Crystal	Functional	Remark	Electron barrier [eV]
Co$_2$FeSi(110) on a cubic CdS(100) substrate, coincidence cell 2	ML-r2SCAN+rVV10 with HSE06 band edges	this method failed a lab check	0.62
Sn(101) on a B$_6$P(10$\bar{1}$1) substrate, coincidence cell 2	ML-r2SCAN+rVV10 with HSE06 band edges	this method failed a lab check	1.63
YPd$_3$(100) on a chalcopyrite CdSiP$_2$(110) substrate, coincidence cell 2	ML-r2SCAN+rVV10 with HSE06 band edges	this method failed a lab check	1.00
δ-NbN(100) on a tetragonal GeO$_2$(100) substrate	ML-r2SCAN+rVV10 with HSE06 band edges	this method failed a lab check	-0.07
P63/mmc C(0001) on I-42d ZnGeAs2(110)	ML-r2SCAN+rVV10 with HSE06 band edges	this method failed a lab check	0.54
P-3m1 TiSe2(0001) on F-43m SiGe(110)	ML-r2SCAN+rVV10 with HSE06 band edges	this method failed a lab check	0.66
Al(111) on a Ba$_3$As$_{14}$(011) substrate	ML-r2SCAN+rVV10 with HSE06 band edges	this method failed a lab check	0.72
Pm-3m LaZn(110) on I-42m Cu2HgGeS4(001)	ML-r2SCAN+rVV10 with HSE06 band edges	this method failed a lab check	0.41